# Learned estimates of DFT results for real and hypothetical materials (not calculations)

Q: What does ML-DFT-r2SCAN give for Bi₃Fe in contact with a-Al₂O₃ (remark: a learned potential made the glass)?
A: The rigid work of separation is 0.17 J/m2.

Q: What does ML-DFT-r2SCAN give for Sn3Al on amorphous SiO2 (remark: a learned potential made the glass)?
A: The rigid work of separation is 0.13 J/m2.

Q: What does ML-DFT-r2SCAN give for HfSb on amorphous ZrO2 (remark: a learned potential made the glass)?
A: The rigid work of separation is 1.90 J/m2.

Task: estimate the ML-DFT-r2SCAN result for crystalline W₃AlN₄ in contact with a-Al₂O₃, with 4.5 interfacial O atoms per nm² (remark: a learned potential made the glass).
Answer: rigid work of separation 4.02 J/m2

Task: estimate the ML-DFT-r2SCAN result for Mg₃Ni in contact with a-SiO₂ (remark: a learned potential made the glass).
Answer: rigid work of separation 1.07 J/m2

Task: estimate the ML-DFT-r2SCAN result for crystalline Ta₃W in contact with a-HfSiO₄, with 4.5 interfacial O atoms per nm² (remark: a learned potential made the glass).
Answer: rigid work of separation 1.80 J/m2

Task: estimate the ML-DFT-r2SCAN result for Os₃Mg in contact with a-HfO₂ (remark: a learned potential made the glass).
Answer: rigid work of separation 2.73 J/m2

Q: What does ML-DFT-r2SCAN give for Co₃Cr in contact with a-ZrO₂ (remark: a learned potential made the glass)?
A: The rigid work of separation is 2.33 J/m2.

Q: What does ML-DFT-r2SCAN give for largely disordered LaNb in contact with a-HfSiO₄, with 2 interfacial O atoms per nm² (remark: a learned potential made the glass)?
A: The rigid work of separation is 2.85 J/m2.

Q: What does ML-DFT-r2SCAN give for largely disordered HfTa on amorphous HfSiO4 (remark: a learned potential made the glass)?
A: The rigid work of separation is 3.24 J/m2.

Q: What does ML-DFT-r2SCAN give for Ag3Sr on amorphous SiO2 (remark: a learned potential made the glass)?
A: The rigid work of separation is 1.59 J/m2.

Q: What does ML-DFT-r2SCAN give for Sb₃W in contact with a-HfO₂, with 2 interfacial O atoms per nm² (remark: a learned potential made the glass)?
A: The rigid work of separation is 1.11 J/m2.